Within ML-r²SCAN, a (102̄)-oriented Th₂TiTaON₅ surface (P1) is found to have a surface energy of 1.58 J/m². a (011̄1)-oriented LaHf₅Ga₂Au₃C₆ surface (P3m1) was studied in ML-r²SCAN, where its surface energy equals 1.40 J/m².